Estimated by a model fitted to DFT

[ML-estimated r²SCAN+rVV10] Be(0001) on Ga2O3(0001) (corundum structure) (remark: this method failed a lab check: a work of adhesion's change between two substrates): work of separation (WoS) = 1.61 J/m^2